compound; symmetry; case; theory; remark; result
MgGeF6; No. 148; -; ML-DFT-r2SCAN; -; formation energy -3.16 eV per atom
a-Sn11.3Hf10.1W5.7Si4.4O68.6; -; -; ML-r²SCAN with HSE06's shift; "a learned potential made the glass; this method failed a lab check"; predicted Tauc gap 4.05 eV
Nb3Au(100)/GdGaO3(001); -; -; ML-r²SCAN+rVV10 with HSE06 band edges; "this method failed a lab check; 4f levels left out"; electron barrier 1.94 eV
SrCuNiS3; P-31m; -; ML-DFT-r2SCAN; -; predicted band gap 0.00 eV
K3Mg2ZnAsN2; No. 2; -; ML-r²SCAN and r²SCAN+rVV10; -; static dielectric constant 10.9
TiRh3/CdS(0001) interface; -; -; ML-DFT-r2SCAN; -; interface energy 0.33 J/m²
interface between crystalline Ta3V and amorphous HfO2, interfacial oxygen 2 nm⁻²; -; -; ML-DFT-r2SCAN; a learned potential made the glass; unrelaxed work of separation 3.32 J/m²
V12CN3; No. 5; -; ML-DFT-r2SCAN; -; predicted band gap 0.00 eV
corundum-type Mg4Nb2O9; -; Al_{Mg} center; ML-DFT-HSE06; further charges may be stable; transition level above valence band (+1/0) 4.44 eV
LiC(101) on orthorhombic CaSnO3(010); -; -; ML-r²SCAN+rVV10; this method failed a lab check; work of separation 1.57 J/m²
VAu2/CdTe(001) interface; -; -; ML-r²SCAN with HSE06 band edges; this method failed a lab check; electron barrier 0.44 eV
CsGdHgS3; No. 63; Ru_{S} center; ML-DFT-HSE06; further charges may be stable; transition level above valence band (+1/0) 1.33 eV